Predictions of a model fitted to DFT (not simulated directly):

ML-r2SCAN predicts that the yttrium bismuth telluride YBi3Te6 in R-3m has a formation enthalpy of -0.59 eV per atom.

ML-r²SCAN+rVV10 predicts that Sr2YSbO6 in Fm-3m has a formation enthalpy of -2.96 eV per atom.

ML-r2SCAN gives NbO(PO4) in Pnma a formation enthalpy of -2.69 eV per atom.

ML-r²SCAN+rVV10 gives Sr8IrAu2 intermetallic in C2/m a formation enthalpy of -0.33 eV per atom.

ML-r2SCAN gives TmHf3In4Au in P4/mbm a formation enthalpy of -0.36 eV per atom.

ML-r2SCAN predicts that the lanthanum tantalum zinc arsenide LaTaZnAs2 in I-4m2 has a formation enthalpy of -0.72 eV per atom.

ML-r²SCAN+D4 gives Mg4GeSb4 in P-43m a formation enthalpy of -0.23 eV per atom.

ML-r2SCAN predicts that ordered SrHf0.5Zr0.5SeS2 in I-4 has a formation enthalpy of -1.97 eV per atom.